## cubic Cs₃Hf₂Ta₄ intermetallic (space group Fm3̄m)
ML-DFT-r2SCAN results
B0: 23.4 GPa

## K2Pd(NH2)6 (space group R-3)
ML-DFT-HSE06 results
predicted band gap: 3.40 eV